Wherever a method is named below, the value is a machine-learned estimate of what it would give, not a calculation or measurement. Some random noise has been added.

The neutral binding energy (referenced to the two isolated neutral defects, positive if pairing is favoured) obtained with ML-estimated HSE06 for a defect pair in CdTe with interstitial Ru next to substitutional Sn on the Cd site is 1.1 eV.
In this work, the neutral-pair binding energy (positive when the pair is more stable than its separate neutral parts) for substitutional Na on the Sn site next to one Li atom in an interstitial position in rutile SnO2 at the ML-estimated HSE06 level is 3.7 eV.
The ML-estimated HSE06 data give the binding energy (drop in energy from two distant neutral defects to one neutral pair) for substitutional Li on the La site paired with the O vacancy at nearest-neighbour distance in hexagonal La2O3 as about 5.7 eV.
At the ML-estimated HSE06 level, the binding energy for the first-neighbour pair formed by an extra Hf atom between lattice sites and Na occupying one Ti site in anatase TiO2 (remark: all defects neutral) is 6.1 eV.
The short answer is that the ML-estimated HSE06 association energy (energy released on pairing, with all species neutral) for monolayer WSe2 containing Sn at a site normally held by W and the Se vacancy as nearest neighbours is 1.46 eV.
When an empty W lattice site in bulk 2H-WSe2 after capturing one Cu atom in an interstitial position is treated with ML-estimated HSE06, the binding energy (separated minus paired, all defects neutral) is 2.2 eV.
Density functional theory with ML-estimated HSE06 puts the pair binding energy for the Na_i defect in the first coordination shell of the In-on-W substitution in bulk 2H-WS2 (remark: all defects neutral) at 0.9 eV.
For an interstitial Ag atom with a single Hf interstitial as its nearest neighbour in InGaZnO4 (remark: all defects neutral), ML-estimated HSE06 gives the pairwise binding energy as about -0.2 eV.
This section concerns the first-neighbour pair formed by F at an interstitial site and one Ag atom in place of a host Hf atom in HfSiO4, whose binding energy (cost of moving the two defects far apart, all species neutral) in ML-estimated HSE06 is about 1.0 eV.
Entry for substitutional Sr on the N site adjacent to the Mg_Si substitutional defect in orthorhombic Si2N2O: ML-estimated HSE06 pairing energy (isolated neutral defects minus neutral pair, positive if bound) = 4.4 eV.
For a pair of adjacent defects in ZnS comprising one La atom in place of a host Zn atom and one vanadium atom in an interstitial position, the binding energy (neutral pair relative to its separate neutral parts, positive if bound) at the ML-estimated HSE06 level of theory is 0.8 eV.
Entry for Cu occupying one In site and one H atom in an interstitial position in adjacent positions in the zinc-blende InP lattice: ML-estimated HSE06 pairing energy (isolated neutral defects minus neutral pair, positive if bound) = 1.83 eV.
The ML-estimated HSE06 binding energy (separated minus paired, all defects neutral) for interstitial Zr directly beside interstitial Cl in zinc-blende ZnTe is 2.7 eV.
The defect-pair binding energy for the 1NN complex of the Cr-on-Be substitution with S substituting for O in BeO (remark: all defects neutral), according to ML-estimated HSE06, is -0.1 eV.
